| Compound | Symmetry | Theory | Estimated band gap [eV] |
|---|---|---|---|
| Na$_8$Be$_8$Cl$_{21}$F$_3$ | #12 | ML-HSE06 | 6.98 |
| Ca3YGaGeC3 | Cm | ML-HSE06 | 0.00 |
| BaV2O4 | Pbcm | ML-HSE06 | 2.40 |
| Zn2SiO4 | Pnma | ML-HSEsol | 4.79 |
| PbZn7Ga16Te16Se16 | C2 | ML-HSEsol | 1.65 |
| ZnGaPO | #186 | ML-HSE06 | 1.63 |
| KClF$_2$ | #166 | ML-HSE06 | 4.95 |
| Sr$_3$Mg$_6$Si$_5$ | #176 | ML-HSE06 | 0.25 |
| Rb$_2$RaO$_2$ | #166 | ML-HSE06 | 2.31 |
| YAl3(BO3)4 | R32 | ML-DD-RSH-CAM with spin-orbit coupling | 9.79 |
| C$_{14}$H$_8$Mn$_2$N$_2$O$_{10}$ | #14 | ML-HSE06 | 2.91 |
| Ba$_2$Hf$_3$Te$_4$Se$_6$ | #4 | ML-DD-r2SCANH with spin-orbit coupling | 1.01 |